compound  symmetry  system  method  remark  result
magnesium potassium phosphate (KMgPO$_4$)  No. 33  -  ML-HSEsol  -  estimated VBM–CBM gap 6.48 eV
amorphous As30Ge10Se60  -  -  ML-r2SCAN+rVV10  a learned potential made the glass  elastic modulus 14.7 GPa
Rb2Al2SeS3  C2  neutral Rb vacancy, Rb-rich  ML-r2SCAN+rVV10  -  defect formation energy 4.02 eV
Zr-Rh-Ga compound ZrRh$_2$Ga$_3$  No. 123  -  ML-r2SCAN meta-GGA  -  bulk modulus 164 GPa
La4Y3Pa3O18  P-1  La on O's site  ML-r2SCAN with HSE06 band edges  further charges may be stable  ε(0/-) − E$_v$ 4.11 eV
Sr$_{0.5}$Pb$_{0.5}$Sn$_{0.75}$Ti$_{0.25}$O$_3$/Sr$_{0.5}$Pb$_{0.5}$HfO$_3$ heterojunction on BaHf$_{0.75}$Sn$_{0.25}$O$_3$(001)  -  -  an ML model of a dielectric-dependent hybrid + SOC  this method failed a lab check  valence band offset (Sr$_{0.5}$Pb$_{0.5}$Sn$_{0.75}$Ti$_{0.25}$O$_3$ relative to Sr$_{0.5}$Pb$_{0.5}$HfO$_3$) -0.19 eV
Ta$_{0.67}$B$_{0.23}$Al$_{0.1}$O$_{2.17}$ glass  -  -  ML-r2SCAN+rVV10  a learned potential made the glass  elastic modulus 81 GPa
Y$_2$C/SiGe(110) Schottky contact  -  -  ML-r2SCAN meta-GGA  -  specific interface energy γ$_i$ -0.66 J/m²